## Sc2Ni2Zn3 (C2/m)
ML-r2SCAN results
interband contribution to ε_2 at 0.5 eV: 78

## Zn7Ag2Hg8GeS18 (#150)
ML-r2SCAN results
predicted band-gap deformation potential dE_g/d ln V: -1.5 eV

## Mn3IrCu (#198)
ML-r2SCAN results
remark: probably metallic, and in good metals electrons carry most of the heat
glass limit of κ_lat: 1.0 W/(m K)

## Nb2Ni2Pt (#127)
ML-r2SCAN results
reflectivity (550 nm): 53 %

## AgZn3 (Cmcm)
ML-r2SCAN results
interband contribution to ε_2 at 0.75 eV: 19

## Ag7Pd (P-6m2)
ML-r2SCAN results
ω_p,max: 7.6 eV

## Li15YAs6Se9O3 (#15)
ML-r2SCAN+U results
elastic modulus (E): 52 GPa

## Pb15WO17 (#163)
ML-r2SCAN results
non-SOC r2SCAN band gap: 1.5 eV

## Mg2Al4As3P3O23 (#1)
ML-r2SCAN results
maximum d_33 over all directions: 3 pC/N

## KCu4AsTe4 (#4)
ML-r2SCAN shifted to the HSE06 gap results
predicted absorption onset energy minus bandgap: 0.20 eV

## Cr2TaSe6 (#12)
ML-r2SCAN+rVV10 results
reflectivity at the dip wavelength: 32 %

## AgPd2Mg (#123)
ML-r2SCAN results
reflectivity (450 nm): 54 %